Estimates for ideal, clean interfaces

* Pd2B(010) [Pnnm]/LuPd(110) [Pm-3m] junction: ML-predicted r2SCAN+rVV10 ideal work of separation (W_sep) 2.81 J m-2
* K(110) bonded to YAlO3(001) (orthorhombic perovskite type): ML-predicted r2SCAN+rVV10 (remark: this method failed a lab check: a work of adhesion's change between two substrates) separation work 0.57 J m-2
* Ag(111) bonded to W-terminated W2B(001) (CuAl2 type): ML-predicted r2SCAN+rVV10 (remark: this method has passed no lab check, and failed one on pairs that react) separation work 3.35 J m-2
* LaGa2(0001) [P6/mmm]/Cu(100) [Fm-3m] junction: ML-predicted r2SCAN+rVV10 ideal work of separation (W_sep) 2.85 J m-2
* MoSi2(110) [I4/mmm]/Ti2O(0001) [P-3m1] junction: ML-predicted r2SCAN+rVV10 ideal work of separation (W_sep) 4.73 J m-2
* Ta2AlC(0001) [P6_3/mmc]/Ba3V2O8(01-12) [R-3m] junction: ML-predicted r2SCAN+rVV10 (remark: this method failed a lab check: work of separation) ideal work of separation (W_sep) 1.11 J m-2
* Ir(111) [Fm-3m]/YB12(111) [Fm-3m] junction: ML-predicted r2SCAN+rVV10 ideal work of separation (W_sep) 5.79 J m-2
* TiSi2(010) [Fddd]/K2MgH4(001) [I4/mmm] junction: ML-predicted r2SCAN+rVV10 (remark: this method failed a lab check: work of separation) ideal work of separation (W_sep) 0.68 J m-2
* I41md NbAs(001) on I4mm BaSrTi2O6(110) [perovskite (100)]: ML-predicted r2SCAN+rVV10 (remark: this method failed a lab check: work of separation) ideal work of separation (W_sep) 2.57 J m-2
* CoSi(100) [P2_13]/YInO3(10-10) [P6_3cm] junction: ML-predicted r2SCAN+rVV10 (remark: this method failed a lab check: work of separation) ideal work of separation (W_sep) 1.68 J m-2
* NbAs(001) [I4_1md]/Pd4Se(100) [P-42_1c] junction: ML-predicted r2SCAN+rVV10 ideal work of separation (W_sep) 4.37 J m-2
* CoPt(101) [P4/mmm]/Pd7Se4(010) [P2_12_12] junction: ML-predicted r2SCAN+rVV10 ideal work of separation (W_sep) 2.53 J m-2
* SrTl(110) [Pm-3m]/ZrGeO4(001) [I4_1/a] junction: ML-predicted r2SCAN+rVV10 (remark: this method failed a lab check: work of separation) ideal work of separation (W_sep) 0.95 J m-2
* InTe(100) [Fm-3m]/Mo2B(001) [I4/mcm] junction: ML-predicted r2SCAN+rVV10 ideal work of separation (W_sep) 2.45 J m-2
* FeAl6(001) [Cmcm]/ZrO2(101) [P4_2/nmc] junction: ML-predicted r2SCAN+rVV10 (remark: this method failed a lab check: work of separation) ideal work of separation (W_sep) 1.43 J m-2
* SrRuO3(100) [Pnma]/Rb2Se(110) [Fm-3m] junction: ML-predicted r2SCAN+rVV10 (remark: this method failed a lab check: work of separation) ideal work of separation (W_sep) 1.1 J m-2
* LuIr2(110) [Fd-3m]/RuAs2(010) [Pnnm] junction: ML-predicted r2SCAN+rVV10 (remark: this method failed a lab check: work of separation) ideal work of separation (W_sep) 3.03 J m-2
* Sb2S3(100) [Pnma]/V2MoO8(010) [Cmm2] junction: ML-predicted r2SCAN+rVV10 ideal work of separation (W_sep) 0.63 J m-2
* TmAu(100) [Pm-3m]/Ca2PI(10-14) [R-3m] junction: ML-predicted r2SCAN+rVV10 (remark: this method failed a lab check: work of separation) ideal work of separation (W_sep) 1.21 J m-2
* KNdS2(0001) [R-3m]/Ba2ZnSb2(010) [Ibam] junction: ML-predicted r2SCAN+rVV10 ideal work of separation (W_sep) 0.33 J m-2
* IrGe4(10-10) [P3_121]/V(100) [Im-3m] junction: ML-predicted r2SCAN+rVV10 ideal work of separation (W_sep) 3.83 J m-2
* Fm-3m Pt(110) on Pnma ZrPtGe(100): ML-predicted r2SCAN+rVV10 ideal work of separation (W_sep) 6.14 J m-2
* GaGeTe(0001) [R-3m]/CdS(0001)B [P6_3mc] junction: ML-predicted r2SCAN+rVV10 ideal work of separation (W_sep) 0.35 J m-2
* WSi2(001) [I4/mmm]/AlSb(110) [F-43m] junction: ML-predicted r2SCAN+rVV10 (remark: this method failed a lab check: work of separation) ideal work of separation (W_sep) 1.55 J m-2
* Ti3Al(10-10) [P6_3/mmc]/Li2PdO2(001) [Immm] junction: ML-predicted r2SCAN+rVV10 (remark: this method failed a lab check: work of separation) ideal work of separation (W_sep) 3.6 J m-2
* Sr(001) on LaGaO3(100) (orthorhombic perovskite structure): ML-predicted r2SCAN+rVV10 (remark: this method failed a lab check: a work of adhesion's change between two substrates) separation work 1.57 J m-2
* I4/mmm SnF4(001) on P-4m2 InGaAs2(001) [zincblende (100)]: ML-predicted r2SCAN+rVV10 ideal work of separation (W_sep) 0.6 J m-2
* In(001) [I4/mmm]/Y2C3(110) [I-43d] junction: ML-predicted r2SCAN+rVV10 ideal work of separation (W_sep) 1.82 J m-2
* Pm-3m HoTl(100) on Fd-3m ZrW2(110): ML-predicted r2SCAN+rVV10 ideal work of separation (W_sep) 3.8 J m-2
* P63/mmc Be(0001) on P-3m1 TiSe2(0001): ML-predicted r2SCAN+rVV10 ideal work of separation (W_sep) 0.41 J m-2
* Ni3Si(100) [Pm-3m]/Mo5Si3(100) [I4/mcm] junction: ML-predicted r2SCAN+rVV10 ideal work of separation (W_sep) 5.05 J m-2
* Sr3Sn2O7(100) [Cmcm]/BaSrTi2O6(110) [I4mm] [perovskite (100)] junction: ML-predicted r2SCAN+rVV10 ideal work of separation (W_sep) 2.98 J m-2